Crystal & Space group & Functional & vF,rms [×10⁵ m/s] \\
\hline
Pd2PTe3 & No. 164 & ML-r2SCAN & 6.02 \\
Co2AlPd & No. 129 & ML-r2SCAN & 5.03 \\
Th3Zr6Hg2GeO5 & No. 1 & ML-r2SCAN & 2.95 \\
Sr8Al3Co2Ir3Ru6 & No. 6 & ML-r2SCAN & 2.67 \\
PdAs3 & No. 25 & ML-r2SCAN & 7.21 \\
DyPdRh & No. 166 & ML-r2SCAN & 3.87 \\
W6Ir2Ge & Immm & ML-r2SCAN & 3.70 \\
Sr2CrNi & No. 123 & ML-r2SCAN & 3.33 \\